# Properties predicted by machine learning for real and hypothetical materials (not calculations)

monoclinic Mn<sub>2</sub>Fe<sub>3</sub>F<sub>15</sub> (No. 15) by ML-DFT-r2SCAN => average electron effective mass 5.4 m_e
trigonal Cs<sub>2</sub>LaYO<sub>4</sub> (No. 164) by ML-r2SCAN+rVV10 => ΔE<sub>f</sub> -2.91 eV/atom
monoclinic VS<sub>2</sub>I<sub>2</sub>(110) (No. 12) by ML-r2SCAN+rVV10 => surface formation energy 0.20 J/m2
tetragonal VCoRh (No. 82) by ML-DFT-r2SCAN => resistivity ρ at 300 K 41.7 μΩ cm
rhombohedral LaAuSnTe<sub>3</sub> (No. 146) by ML-r2SCAN+rVV10 => shear modulus 14.2 GPa
monoclinic Cs<sub>5</sub>AuI<sub>4</sub>(401) (No. 12) by ML-r2SCAN+rVV10 => ionization energy 4.73 eV
amorphous Al-doped Ta<sub>2</sub>O<sub>5</sub> (18 cation % Al) by ML-r2SCAN+rVV10 (remark: a learned potential made the glass) => Young's modulus 93 GPa
amorphous germanium-arsenic-antimony-tellurium (20 at.% Ge, 9 at.% As, 9 at.% Sb and 62 at.% Te) by ML-r2SCAN+rVV10 (remark: a learned potential made the glass) => mass density 5.49 g/cm^3
amorphous Si<sub>30.3</sub>Y<sub>7.6</sub>O<sub>42.2</sub>N<sub>19.9</sub> by an ML model of a learned potential => mass density 3.15 g/cm^3
triclinic Ba<sub>6</sub>Ta<sub>2</sub>As<sub>3</sub>P<sub>3</sub>O<sub>2</sub> (No. 2) by ML-r2SCAN+rVV10 => effective mass of a hole (m*<sub>h</sub>) 1.82 m_e
crystalline W3MnC4 on amorphous SiO2 by ML-DFT-r2SCAN (remark: a learned potential made the glass; this method failed a lab check) => Φ<sub>m</sub>,eff 4.34 eV
Pmc21 InGaN2(010) [wurtzite (10-10)] on Cmcm Al2TiO5(023) by ML-r2SCAN+rVV10 with HSE06 band edges => valence-band edge of the film above that of the substrate 2.02 eV
BaPdF4 (I4/mcm), neutral Ba vacancy, Ba-rich by ML-DFT-r2SCAN => energy of formation 10.49 eV
orthorhombic RaW<sub>2</sub>O<sub>6</sub>(111) (No. 63) by ML-DFT-r2SCAN => work function φ 3.25 eV
orthorhombic Ba<sub>2</sub>ZnSb<sub>2</sub> (No. 72), vacant Zn site by ML-DFT-HSE06 (remark: further charges may be stable) => E(0/-) - E<sub>VBM</sub> 0.02 eV
amorphous phosphorus-tellurium (14 at.% P and 86 at.% Te) by ML-r2SCAN+rVV10 (remark: a learned potential made the glass) => energy of formation 0.16 eV/atom
triclinic Fe<sub>2</sub>Si<sub>3</sub>PdPt<sub>3</sub> (No. 2) by ML-DFT-r2SCAN => resistivity ρ at 300 K 45.9 μΩ cm
KCaMoF6 (P-31c), (0001) surface by ML-r2SCAN+U+rVV10 => ionization energy 4.39 eV
monoclinic MoO<sub>2</sub>(10-1) on top of Zn<sub>2</sub>SnO<sub>4</sub>(010) [spinel (110)] by ML-r2SCAN+rVV10 with HSE06 band edges (remark: this method failed a lab check) => n-SBH 0.37 eV
orthorhombic MnMoSeO<sub>6</sub> (No. 18) by ML-r2SCAN+U => bulk elastic modulus 49.9 GPa
R-3m RbDyS2(10-11) on P42/mnm SnO2(101), fit 2 by ML-r2SCAN+rVV10 with HSE06 band edges (remark: 4f levels left out) => valence-band edge of the film above that of the substrate 1.93 eV
amorphous Ba53La47 oxide by ML-r2SCAN+rVV10 (remark: a learned potential made the glass) => energy of formation -3.22 eV/atom
triclinic Ba<sub>2</sub>MoN<sub>3</sub> (No. 2) by ML-DFT-r2SCAN => average electron effective mass 0.96 m_e
AlN/In<sub>0.1875</sub>Al<sub>0.375</sub>Ga<sub>0.4375</sub>N interface, strained to GaN (10−10) by ML-HSE06 with spin–orbit coupling (remark: this method failed a lab check) => valence-band edge of the first layer above that of the second layer -0.52 eV